These calculated values have been blurred a little, so none is exact.

What does approximate PBE0 give for the transition level above valence band (-1/-3) of Cl on O's site next to a vacancy of Zr in monoclinic ZrO2 (P21/c) (remark: Cl_O–v_Zr can rearrange into a lower defect)? 2.44 eV.
Approximate DFT (r2SCAN) transition level above valence band (+1/0) for beryllium at a substitutional site neighboring tin at a substitutional site in diamond (carbon): 0.13 eV.
Within the approximate PBE0 approximation, the transition level above valence band (0/-1) for Be on B's site next to a vacancy of B in BN (F-43m) (remark: Be_B–v_B can rearrange into a lower defect) takes the value about 1.31 eV.
For silicon at the gallium position neighboring the indium vacancy in CuAu-type In0.5Ga0.5As (ordered alloy) (remark: Si_Ga–v_In(-1) can rearrange into a lower defect; Si_Ga–v_In(-2) can rearrange into a lower defect; Si_Ga–v_In can rearrange into a lower defect), approximate hybrid DFT (HSE06) gives the transition level above valence band (-1/-2) as 0.8 eV.
The approximate PBE0 number for the transition level above valence band (+7/+6) of C on O's site next to W on In's site in bixbyite In2O3 (Ia-3) (remark: C_O–W_In(+7) has rearranged away from the named sites; the host may rearrange around C_O–W_In(+7); C_O–W_In(+7) may not be converged; C_O–W_In(+6) has rearranged away from the named sites; the host may rearrange around C_O–W_In(+6); C_O–W_In(+6) may not be converged; a level of C_O–W_In may be missing) is about 1.51 eV.
